# Machine-learning estimates for known or invented materials (not calculations)

[ML-RPBE] Ag₂Au₉Cu (113) (P4/mmm): adsorption energy of S by RPBE = -0.28 eV
[ML-RPBE] AgNd₅Te₄ (301) (I4/m): adsorption energy of OH by RPBE = -1.39 eV
[an ML model of the study of adsorption in HSE06 (starting from r2SCAN's structures)] CrHfSi₄ (131) (Cmmm): adsorption energy of F by HSE06 = -1.70 eV
[ML-r²SCAN] O₆Sc₃Te (100) (P2₁/m): adsorption energy of F by r2SCAN = -0.79 eV
[an ML model of the study of adsorption in HSE06+D4 (starting from r2SCAN's structures)] InAl4Sb5 (Imm2), (100) surface: adsorption energy of H by HSE06+D4 = 0.53 eV
[ML-RPBE] AgMg₂PtSb₂ (100) (P2₁/m): adsorption energy of H by RPBE = 0.06 eV
[ML-RPBE] CaAu7In2Si2 (P-6), (0001) surface: adsorption energy of O by RPBE = 0.02 eV
[an ML model of the study of adsorption in HSE06 (starting from r2SCAN's structures)] Al₂C₃Nb (0001) (P3̄m1): adsorption energy of H by HSE06 = -1.11 eV
[ML-r²SCAN] BBi₂Pt₆ (001) (C2/m): adsorption energy of OOH by r2SCAN = 3.69 eV
[ML-RPBE] AsGe₂Mn₃ (201) (Pnma): adsorption energy of H by RPBE = -0.27 eV
[ML-RPBE] N₆Nb₅ (101̄2) (P6₃/mcm): adsorption energy of H by RPBE = -0.62 eV
[ML-RPBE] Ca2As2O7 (P41212), (111) surface: adsorption energy of N by RPBE = 2.49 eV